ML-r2SCAN with HSE06 band edges gives a promethium-on-calcium substitution in tetragonal Ba₄CaO₅ [I4/m, tetragonal] (remark: further charges may be stable; 4f levels left out) an E(0/-1) - E_VBM of 3.7 eV. ML-HSE06 predicts that a carbon-on-nitrogen substitution in triclinic Sc₃GaMo₂N₆ [P-1, triclinic] (remark: further charges may be stable) has an E(0/-1) - E_VBM of 0.1 eV. ML-r2SCAN with HSE06 band edges gives a beryllium-on-boron substitution in hexagonal Ra₃(BO₃)P [P6₃/mmc, hexagonal] (remark: further charges may be stable) an E(0/-1) - E_VBM of 0.1 eV. ML-HSE06 predicts that a carbon-on-selenium substitution in rhombohedral MgBe₄Se₅ [R3m, rhombohedral] (remark: further charges may be stable) has an E(0/-1) - E_VBM of 0.7 eV. ML-HSE06 predicts that a promethium-on-hydrogen substitution in orthorhombic LiNO₃·3H₂O [Cmcm, orthorhombic] (remark: further charges may be stable; 4f levels left out) has an E(0/-1) - E_VBM of 4.7 eV. ML-HSE06 predicts that a lanthanum-on-boron substitution in chalcopyrite CuBS₂ (remark: further charges may be stable) has an E(0/-1) - E_VBM of 2.5 eV. ML-r2SCAN with HSE06 band edges predicts that a sulfur antisite on the zinc site in cubic Zn₄TeS₃ [P-43m, cubic] (remark: further charges may be stable) has an E(0/-1) - E_VBM of 1.4 eV. ML-r2SCAN with HSE06 band edges predicts that O vacancy in CsNa2Mo3O6 [P-3m1] (remark: further charges may be stable) has an E(0/-1) - E_VBM of 2.2 eV. ML-r2SCAN+rVV10 with HSE06 band edges predicts that a cobalt-on-zinc substitution in tetragonal Cu₂ZnGeTe₄ [I-4, tetragonal] (remark: further charges may be stable) has an E(0/-1) - E_VBM of 0.5 eV. ML-r2SCAN with HSE06 band edges gives Li on Mg's site in Ba3MgNb2O9 [P-3m1] (remark: further charges may be stable) an E(0/-1) - E_VBM of 0.7 eV. ML-HSE06 predicts that interstitial H in Ba2TiMoO6 [I4/mmm] (remark: further charges may be stable) has an E(0/-1) - E_VBM of 1.9 eV. ML-r2SCAN with HSE06 band edges gives an antimony-on-germanium substitution in trigonal GeO₂ [P3₁21, trigonal] (remark: further charges may be stable) an E(0/-1) - E_VBM of 4.0 eV. ML-HSE06 predicts that a lithium-on-magnesium substitution in orthorhombic BaMgF₄ [Cmc2₁, orthorhombic] (remark: further charges may be stable) has an E(0/-1) - E_VBM of 1.3 eV. ML-HSE06 gives K on Ba's site in Ba2Si2AsP3 [C2] (remark: further charges may be stable) an E(0/-1) - E_VBM of 0.1 eV. ML-DD-RSH-CAM predicts that a nitrogen vacancy in orthorhombic Be₃WN₄ [Pmn2₁, orthorhombic] (remark: further charges may be stable) has an E(0/-1) - E_VBM of 4.1 eV. ML-HSE06 gives a calcium-on-indium substitution in cubic In₂O₃ [Ia-3, cubic] (remark: further charges may be stable) an E(0/-1) - E_VBM of 0.6 eV. ML-HSE06 gives a calcium antisite on the bismuth site in triclinic Ca₂BiAsO₆ [P1, triclinic] (remark: further charges may be stable) an E(0/-1) - E_VBM of 0.5 eV. ML-r2SCAN with HSE06 band edges predicts that a tungsten-on-rhenium substitution in monoclinic Cu₂ReO₄ [P2₁/c, monoclinic] (remark: further charges may be stable) has an E(0/-1) - E_VBM of 0.8 eV. ML-r2SCAN+rVV10 with HSE06 band edges gives a germanium-on-arsenic substitution in monoclinic As₂Se₃ [C2/m, monoclinic] (remark: further charges may be stable) an E(0/-1) - E_VBM of 0.5 eV. ML-HSE06 gives interstitial H in Nb3SBr7 [P3m1] (remark: further charges may be stable) an E(0/-1) - E_VBM of 1.4 eV. ML-r2SCAN with HSE06 band edges predicts that a zinc-on-germanium substitution in trigonal BaGe₄O₉ [P321, trigonal] (remark: further charges may be stable) has an E(0/-1) - E_VBM of 1.8 eV. ML-DD-RSH-CAM gives Fe on Be's site in ZnBeSe2 [P3m1] (remark: further charges may be stable) an E(0/-1) - E_VBM of 3.0 eV. ML-HSE06 predicts that a lithium-on-cadmium substitution in monoclinic AmCdSbCl₄O₂ [C2/m, monoclinic] (remark: further charges may be stable) has an E(0/-1) - E_VBM of 0.4 eV. ML-r2SCAN+rVV10 with HSE06 band edges predicts that a silicon-on-bismuth substitution in rhombohedral Bi₂Te₂S [R-3m, rhombohedral] (remark: further charges may be stable) has an E(0/-1) - E_VBM of 0.4 eV.